Surrogate-model predictions

estimated r²SCAN+rVV10 gives tetragonal Sr4As2O(001) with a hexagonal Pm(0001) overlayer (remark: this method failed a lab check: work of separation) an ideal work of separation (W_sep) of 1.02 J m⁻².

estimated r²SCAN+rVV10 gives rhombohedral KDyS2(0001) with a tetragonal ScVO4(100) overlayer an ideal work of separation (W_sep) of 0.33 J m⁻².

estimated r²SCAN+rVV10 predicts that cubic Au(100) with a cubic PtSn2(110) overlayer has an ideal work of separation (W_sep) of 1.91 J m⁻².

estimated r²SCAN+rVV10 gives Ni(001) on ZnF2(110) (rutile structure) (remark: this method failed a lab check: a work of adhesion's change between two substrates) a separation work of 0.96 J m⁻².

estimated r²SCAN+rVV10 gives cubic AgI(110) with a cubic PrH2(110) overlayer (remark: this method failed a lab check: work of separation) an ideal work of separation (W_sep) of 0.99 J m⁻².

estimated r²SCAN+rVV10 gives hexagonal GaN(10-10) with a hexagonal MoTe2(0001) overlayer an ideal work of separation (W_sep) of 0.48 J m⁻².

estimated r²SCAN+rVV10 predicts that P63/mmc Co(0001) on Fm-3m YH2(111) has an ideal work of separation (W_sep) of 2.4 J m⁻².

estimated r²SCAN+rVV10 predicts that hexagonal Tl(0001) with a tetragonal MoB(001) overlayer has an ideal work of separation (W_sep) of 1.69 J m⁻².

estimated r²SCAN+rVV10 predicts that Fdd2 Sr3P4(110) on P212121 BaGeO3(001) has an ideal work of separation (W_sep) of 0.79 J m⁻².

estimated r²SCAN+rVV10 gives Sr(001) deposited on TaN(001) (rock salt structure) (remark: this method has passed no lab check, and failed one on pairs that react) a separation work of 1.27 J m⁻².

estimated r²SCAN+rVV10 predicts that orthorhombic InSbS3(001) with a hexagonal Hf5Al3N(10-11) overlayer (remark: this method failed a lab check: work of separation) has an ideal work of separation (W_sep) of 2.59 J m⁻².

estimated r²SCAN+rVV10 predicts that P63/mmc Nb2AlC(0001) on R-3m Ba3V2O8(0001) (remark: this method failed a lab check: work of separation) has an ideal work of separation (W_sep) of 0.38 J m⁻².

estimated r²SCAN+rVV10 gives cubic Cu(111) with a hexagonal Ti(10-11) overlayer an ideal work of separation (W_sep) of 4.01 J m⁻².

estimated r²SCAN+rVV10 gives cubic Pb(100) with a hexagonal BaAg5(10-10) overlayer an ideal work of separation (W_sep) of 1.25 J m⁻².

estimated r²SCAN+rVV10 gives cubic MgAl2O4(111) with a monoclinic MoO2(10-1) overlayer (remark: this method failed a lab check: work of separation) an ideal work of separation (W_sep) of 1.53 J m⁻².

estimated r²SCAN+rVV10 predicts that hexagonal WC(11-20) with a rhombohedral Ni3Se2(10-11) overlayer has an ideal work of separation (W_sep) of 2.51 J m⁻².